Predictions of a model fitted to DFT (not simulated directly).

* NaF(100)/orthorhombic BaTiO3(100): ML-r²SCAN+rVV10 with HSE06 band edges barrier height for holes going from NaF to BaTiO3 -2.4 eV
* orthorhombic BaTiO3(010)/RbNdS2(0001), coincidence cell 2: ML-r²SCAN+rVV10 with HSE06 band edges (remark: 4f levels left out) barrier height for holes going from BaTiO3 to RbNdS2 -3.0 eV
* Pnma Ca2Sn(001) on I-42d CuGaS2(101): ML-r²SCAN+rVV10 with HSE06 band edges barrier height for holes going from Ca2Sn to CuGaS2 1.5 eV
* RbYS2(0001)/CaPtF6(11-20): ML-r²SCAN+rVV10 with HSE06 band edges barrier height for holes going from RbYS2 to CaPtF6 3.5 eV
* R-3m GeSb2Te4(0001) on F-43m LiZnN(110): ML-r²SCAN+rVV10 with HSE06 band edges barrier height for holes going from GeSb2Te4 to LiZnN 0.2 eV
* AlInAs2(100) [zincblende (110)]/Si2N2O(110), coincidence cell 2: ML-r²SCAN+rVV10 with HSE06 band edges barrier height for holes going from AlInAs2 to Si2N2O 2.0 eV
* InGaO3(0001)/Na2S(111): ML-r²SCAN+rVV10 with HSE06 band edges barrier height for holes going from InGaO3 to Na2S -2.7 eV
* KCl(100)/RuS2(100): ML-r²SCAN+rVV10 with HSE06 band edges barrier height for holes going from KCl to RuS2 -2.4 eV
* CdZnTe2(100) [zincblende (110)]/CaGa4O7(110), coincidence cell 2: ML-r²SCAN+rVV10 with HSE06 band edges barrier height for holes going from CdZnTe2 to CaGa4O7 2.6 eV
* HgCdO2(100)/LaGaO3(001), coincidence cell 4: ML-r²SCAN+rVV10 with HSE06 band edges barrier height for holes going from HgCdO2 to LaGaO3 0.6 eV
* P-4m2 Si3Ge(112) [diamond structure (110)] on P63/mmc MoSe2(0001): ML-r²SCAN+rVV10 with HSE06 band edges barrier height for holes going from Si3Ge to MoSe2 0.2 eV
* BaF2(110)/NaScO2(10-14): ML-r²SCAN+rVV10 with HSE06 band edges barrier height for holes going from BaF2 to NaScO2 -3.4 eV